Estimated by a model fitted to DFT

hexagonal TaSi2(0001) deposited on hexagonal C(0001)
functional: surrogate r2SCAN+rVV10
ideal work of separation: 0.44 J m⁻²